strontium gallium niobium oxide (Sr₂GaNbO₆) (I4/m), F_O defect
functional: ML-r²SCAN with HSE06 band edges
remark: further charges may be stable
donor level (1+/0) above Ev: 4.07 eV

K2CdSnTe4 (I-4), K on Cd's site
functional: ML-r²SCAN+rVV10 with HSE06 band edges
remark: further charges may be stable
donor level (1+/0) above Ev: 0.29 eV

Sr₂Mn₂BiBr₂Cl₃ (R-3m), Brᵢ defect
functional: ML-HSE06 hybrid DFT
remark: further charges may be stable
donor level (1+/0) above Ev: 0.33 eV

Sr₂PO₃N (Pnma), Cl_O defect
functional: ML-r²SCAN with HSE06 band edges
remark: further charges may be stable
donor level (1+/0) above Ev: 3.42 eV

NaCuBeSnS4 (I-4), Cl on S's site
functional: ML-r²SCAN+rVV10 with HSE06 band edges
remark: further charges may be stable
donor level (1+/0) above Ev: 1.32 eV

NaPr(SeO₄)₂ (P-1), C_O defect
functional: ML-r²SCAN with HSE06 band edges
remark: further charges may be stable; 4f levels left out
donor level (1+/0) above Ev: 3.44 eV

calcium carbide (CaC₂) (I4/mmm), Ge_C defect
functional: ML-r²SCAN with HSE06 band edges
remark: further charges may be stable
donor level (1+/0) above Ev: 1.41 eV

titanium tin oxide (TiSnO₃) (P2₁/m), Cl_O defect
functional: ML-HSE06 hybrid DFT
remark: further charges may be stable
donor level (1+/0) above Ev: 2.02 eV

barium aluminum selenide (Ba₄AlSe₅) (P-1), Se_Al defect
functional: ML-r²SCAN with HSE06 band edges
remark: further charges may be stable
donor level (1+/0) above Ev: 0.57 eV

C10H11NO2S (P-1), N on C's site
functional: ML-DD-RSH-CAM
remark: further charges may be stable
donor level (1+/0) above Ev: 1.82 eV

Ba₂SrTeO₆ (R-3), Pd_Sr defect
functional: ML-HSE06 hybrid DFT
remark: further charges may be stable
donor level (1+/0) above Ev: 1.48 eV

nickel oxide (NiO) (P4₂/m), Mn_Ni defect
functional: ML-DD-RSH-CAM
remark: further charges may be stable
donor level (1+/0) above Ev: 1.97 eV

Al2TeS2 (P21/c), interstitial S
functional: ML-r²SCAN+rVV10 with HSE06 band edges
remark: further charges may be stable
donor level (1+/0) above Ev: 0.50 eV

barium yttrium gallium oxide (Ba₂YGaO₅) (Imma), Si_Ga defect
functional: ML-r²SCAN with HSE06 band edges
remark: further charges may be stable
donor level (1+/0) above Ev: 4.24 eV

yttrium tantalum oxide (YTaO₄) (I4₁/a), Ta_Y defect
functional: ML-DD-RSH-CAM
remark: further charges may be stable
donor level (1+/0) above Ev: 6.04 eV

lanthanum gallium nitride (La₂GaN₃) (C2/c), Cr_Ga defect
functional: ML-HSE06 hybrid DFT
remark: further charges may be stable
donor level (1+/0) above Ev: 2.05 eV